Surrogate-model predictions

At the ML-predicted HSE06 level, the indium–hydrogen complex (In_B–H_i) in c-boron nitride (remark: shallow levels aren't counted) shows an ε(−/+) − E_v of 4.02 eV.
According to ML-estimated HSE06, the iodine–zirconium complex (I_O–Zr_Hf) in monoclinic hafnium dioxide (space group P2_1/c, no. 14) (remark: shallow levels aren't counted) has an ε(−/0) − E_v of 4.99 eV.
At the surrogate HSE06 level, the phosphorus–platinum complex (P_C–Pt_C) in diamond (carbon) (remark: shallow levels aren't counted) shows an ε(−/0) − E_v of 2.99 eV.
At the ML-predicted HSE06 level, the iron–strontium complex (Fe_Hf–Sr_Hf) in monoclinic hafnium zirconate (space group Pc, no. 7) (an ordered alloy) (remark: shallow levels aren't counted) shows an ε(4−/3−) − E_v of 3.69 eV.
At the surrogate HSE06 level, Si on Ti's site next to Zr on Sr's site in tetragonal SrTiO3 (space group I4/mcm) (remark: shallow levels aren't counted) shows an ε(+/2+) − E_v of 3.3 eV.
According to ML-predicted HSE06, a fluorine interstitial defect neighboring a vanadium interstitial defect in zinc-blende SiGe (an ordered alloy) (remark: shallow levels aren't counted) has an ε(0/+) − E_v of 0.56 eV.
According to ML-HSE06, the carbon–nitrogen complex (C_i–N_i) in anatase titanium(IV) oxide (remark: shallow levels aren't counted) has an ε(3+/5+) − E_v of 1.82 eV.
According to ML-predicted HSE06, the fluorine–lithium complex (F_i–Li_i) in elemental silicon (remark: shallow levels aren't counted) has an ε(0/2+) − E_v of 0.29 eV.
At the surrogate HSE06 level, the iron–lutetium complex (Fe_Ge–Lu_Ge) in rutile germanium oxide (remark: shallow levels aren't counted) shows an ε(−/0) − E_v of 1.17 eV.
At the ML-estimated HSE06 level, the titanium–yttrium complex (Ti_Ga–Y_Ga) in gallium mononitride (remark: shallow levels aren't counted) shows an ε(0/+) − E_v of 2.89 eV.
According to ML-predicted HSE06, the cobalt–hydrogen complex (Co_i–H_i) in monoclinic zirconium oxide (remark: shallow levels aren't counted) has an ε(2−/−) − E_v of 5.02 eV.
According to surrogate HSE06, a silicon substitutional on boron neighboring a vanadium interstitial defect in zinc-blende boron monoarsenide (remark: shallow levels aren't counted) has an ε(0/+) − E_v of 1.59 eV.